Estimates from a network trained on simulations for real and hypothetical materials.

[ML-r2SCAN+rVV10] 1L α-In2Se3 (tetrahedral In down)/Mg(10-10): unrelaxed W_sep = 1.1 J m⁻²
[ML-r²SCAN] c-BN(110)/TiAl2 interface: interfacial energy σ = 3.1 J m⁻²
[ML-r²SCAN] GaAs(110)/YCu2 interface: interfacial energy σ = -0.8 J m⁻²
[ML-r²SCAN] Sr8Pt3Ti2 (C2/m): estimated E_gap = 0.0 eV
[ML-r²SCAN] Ta2Nb2C3(0001) surface (R-3m): work function = 4.7 eV
[ML-r2SCAN+rVV10 with HSE06 band edges] tetragonal KrF2(101)/CuP2(101) (Pnnm) heterostructure: ΔEv (KrF2 relative to CuP2) = -2.4 eV
[ML-GGA-PBEsol] Cs3NaIrO4 (C2/c): bulk modulus = 32 GPa
[ML-PBEsol + SOC] Nb3W (Immm): bulk resistivity at room temperature = 12 μΩ-cm
[ML-r2SCAN+rVV10 with HSE06 band edges] C9H5N3 (P21/c), substitutional Pt impurity at the N site (Pt_N) (remark: further charges may be stable): (0/+) level relative to the valence band maximum = 0.6 eV
[ML-HSE06 with spin-orbit coupling] CaBi3Sb2Mo9Pd2 (Pm): estimated E_gap = 0.0 eV
[ML-r2SCAN+rVV10] film of Al(111) on rutile-structured SnO2(100) (remark: this method failed a lab check): work of separation W_sep = 2.4 J m⁻²
[ML-r2SCAN+rVV10] C14H13Ag2NO5As2 (P-1): conduction-band effective mass = 4 m₀
[ML-r2SCAN+U] SnBi4Pd2PtO14 (I4/mmm): estimated E_gap = 0.2 eV
[ML-r2SCAN+rVV10] ordered Mg0.125Zn0.875Se (F-43m): bulk modulus = 65 GPa
[ML-HSE] Ca3Ga2N4(010) surface (P21/c), from the bulk band edges: ionization potential (IP) = 4.1 eV
[ML-r²SCAN] Na2AgTaSe4 (P2/m): bulk modulus = 42 GPa
[an ML model of a dielectric-dependent hybrid + SOC] β-Al1.25In0.25Ga0.5O3/β-(AlxGa1−x)2O3 (x = 0.375) heterojunction grown on β-Al1.25In0.25Ga0.5O3(001) (remark: this method failed a lab check): ΔEv (β-Al1.25In0.25Ga0.5O3 relative to β-Al0.75Ga1.25O3) = -0.1 eV
[ML-r²SCAN] Pd6C (C2/c) (remark: without LO-TO splitting): maximum zone-center phonon frequency (no LO-TO splitting) = 511 cm⁻¹
[ML-r2SCAN+rVV10] film of Bi(0001) on delafossite-structured PtCoO2(01−12) (remark: this method failed a lab check): work of separation W_sep = 0.9 J m⁻²
[ML-r²SCAN] Pt2Cu2P (Ccc2): estimated E_gap = 0.0 eV
[ML-r²SCAN] Y3Ag3Ge2Sn (P-62m): plasma frequency = 1.4 eV
[ML-HSE] ordered In0.5Ga0.5P (I-42d), substitutional C impurity at the P site (C_P) (remark: further charges may be stable): (-/0) level relative to the valence band maximum = 0.0 eV
[ML-r2SCAN+rVV10] RbLiCuAsS4 (I-4): modulus of rigidity = 17 GPa
[ML-r2SCAN with HSE06 band edges] Ga2Se3 (Fddd), substitutional Si impurity at the Ga site (Si_Ga) (remark: further charges may be stable): (0/+) level relative to the valence band maximum = 1.6 eV